Estimates, from a fitted model

# ML-estimated temperature of fusion [kelvins]; ML-estimated thermal conductivity [W/(m K)]; ML-estimated volume per atom [Å³]; ML-estimated bulk modulus [gigapascals]
KBaBr3: 966 0.8 37 18.1
KBa4Mo2ClO14: 1292 1.2 17.0 46.5
Pt-Nb compound PtNb₂: 2172 11 16.9 251
La-Co compound LaCo₂: 1274 11 16.9 95
tetragonal CdO₇Si₂Sr₂ (space group P4̄2₁m): 1795 2.1 14.0 101
orthorhombic Ba₂SiNi₂ (space group Fdd2): 1098 1.3 25 45.0
MgSiAg₃SbAs₂: 988 0.74 22 61
Gd-Cr compound GdCr₂: 1493 7.7 18.1 82
Mg₂As₁.₁₅P₀.₈₅O₇: 1499 4.1 11.3 109
PtBr4: 510 1.4 28 16.3
Cs2Sn(SbTe3)2: 788 0.38 39 18.1
Cd-Rh compound CdRh: 1557 90 16.2 149
ZrGe: 2258 16 18.6 130
silver bismuth oxide (AgBiO₂): 1201 1.8 17.5 63
HfBi: 1672 10 25 90
Nd-Rh-In compound Nd₂₆Rh₈In₉: 1107 1.8 28 54
thallium neodymium bromide (Tl₃NdBr₆): 747 0.30 33 19.7
chlorine monoxide: 157 2.3 21 6.7
SeRu: 1540 10 16.7 143
Sc-Ta compound ScTa₂: 2165 15 20 124
AsN2: 760 20 13.1 54
tetragonal La₃Nb₂P₅O₂ (space group I4/mmm): 1865 2.4 19.9 101
chlorine pentafluoride: 163 1.1 15.0 8.1
Ce-Rh-Cd compound Ce₁₀RhCd₃: 922 1.7 31 34.2
titanium chloride (TiCl₆): 310 1.2 28 8.2
ordered AgI₀.₅Br₀.₅: 696 0.22 30 26.6
erbium aluminum platinum oxide (Er₆Al₁₀PtO₂₅): 2089 5.5 10.7 195
orthorhombic ordered BiTe₀.₅S₂.₅ (space group Aem2): 860 0.8 25 30.9
La₁₁Sb₃SeO₁₁: 2026 1.9 22 84
iridium cobalt antimonide (Ir₂CoSb): 1602 25 14.6 220
Na₄C₇SN₁₀: 611 2.4 14.0 23.3
Cr-Co compound CrCo₃: 1611 33 10.9 200